ML estimates (not first-principles results):

[ML-r2SCAN with HSE06 band edges] interface between FeSn and AlN(10-10) (remark: this method failed a lab check): Schottky barrier Φn = 2.7 eV
[ML-r2SCAN with HSE06 band edges] interface between LuB2 and AlGaN2(0001) (remark: this method failed a lab check): Schottky barrier Φn = 1.5 eV